Estimates, from a fitted model

Columns: ML-estimated hardness [GPa]; ML-estimated Youngs modulus [GPa]; ML-estimated formation energy [eV/atom]
Rh0.978Co0.0026Ru0.0234Ge0.006Ni0.006As 7.3 180 -0.51
Ba24C136 14.3 210 -0.12
Ce0.71Hf0.29 0.81 46 -0.08
Nd2 O7 Sc1 Ta1 9.2 210 -3.68
Ag3 Dy2 Rb1 Se5 1.32 57 -1.24
TiIrZnAl 6.4 170 -0.72
Pt0.3F0.7Sn0.85Sb0.12Bi0.035 3.62 60 -1.35
Mn0.19Fe0.01Co0.4Ni0.4 2.00 200 -0.12
O4 Rb2 Te1 1.77 38 -1.64
Mg2 Pd9 Tb1 3.13 140 -0.56
As4 Ba2 Eu3 2.50 62 -1.39
Cr11 Ge8 5.4 170 -0.11
N5 Zr6 12.9 320 -1.80
YbZrTaTiMoC5 22.7 380 -0.71
Ti0.5Nb0.5B2 24.1 585 -0.95
As3 Cu1 Ge2 5.4 90 -0.06
Ge1 Ho6 O13 Zr1 9.7 190 -3.66
SrScAgSe3 1.84 71 -1.59
Si5 Y3 6.6 140 -0.72
La1 Mg1 Mn2 Ru7 5.9 170 -0.08
Co2 Si4 Ti1 11.7 240 -0.53
Pb3 Pd6 Se12 Sr1 Te1 1.98 53 -0.51
Al1 Na1 Se6 V2 2.68 38 -0.92
LaFe4Au 4.91 110 -0.13